Output of a DFT surrogate for possibly hypothetical materials (not first-principles results):

C10H12MnN6O2Se2 [P21/c, #14] was studied in ML-r2SCAN+rVV10, where its mean electron effective mass equals 6 m_e.

amorphous La66Nb27Ta7 oxide was studied in ML-r2SCAN (remark: a learned potential made the glass), where its static dielectric constant equals 24.